silicon diphosphide(10-2) slab (P2_1/m) by ML-r2SCAN -> VBM depth below vacuum 5.68 eV